Source of all values: a machine-learned model estimating the named method's output, not calculations or measurements. Some random noise has been added.

If estimated r²SCAN is used for the W(110)-on-monazite-type LaPO4(010) interface carrying 4.6 atoms of chlorine per square nanometre (remark: not checked against measurements), the resulting relaxed work of separation is about 0.07 J/m^2.
The estimated r²SCAN number for the energy of segregation (dopant at the optimal interface site minus dopant in the semiconductor) of the Ir (fcc)/Si(110) interface with the Zn_i defect (remark: an idealized interface) is -2.5 eV.
Within the estimated HSE approximation, the complex binding energy (neutral defects, isolated defects minus complex) for interstitial Pd paired with substitutional As (Pd_i–As_Ge) in germanium takes the value 0.66 eV.
In the estimated HSE description of Fe on Ga's site next to interstitial Mo in wurtzite GaN (P63mc), the binding energy (positive if they attract) (between neutral defects) is about 3.13 eV.
Result for a pair of adjacent defects in single-layer MoTe2 comprising the platinum adatom and substitutional arsenic on the Mo site, estimated HSE level, binding energy (separated minus paired, all defects neutral): 3.1 eV.
Note that the estimated r2SCAN+rVV10 work of separation (relaxed, with the impurity staying on whichever surface gives the lower energy) for the Co(0001)-on-X1 oxyorthosilicate-type La2SiO5(100) interface carrying 8.6 atoms of hydrogen per square nanometre (remark: this method failed a lab check: a work of adhesion's change between two substrates) is 0.9 J/m^2.
In the estimated r²SCAN description of the interface between Ag(111) and tugarinovite-type MoO2(-101) containing hydrogen at an areal density of 12.9 nm^-2 (remark: not checked against measurements), the relaxed work of separation is 0.1 J/m^2.
The binding energy (positive if they attract) (between neutral defects) that estimated HSE assigns to a substitutional As impurity at the P site next to a substitutional N impurity at the P site in ZB InP is 0.80 eV.
In this work, the capture energy (drop in energy on adding one neutral interstitial to the neutral cluster) for silicon (Si) containing an interstitial hafnium atom attached to the vacancy-dopant cluster N4V at the estimated HSE level is 1.1 eV.
Going by estimated HSE, the binding energy (positive if they attract) (between neutral defects) for a defect pair of Ag on a lattice site and Se on a lattice site in α-Ge should be about 2.0 eV.
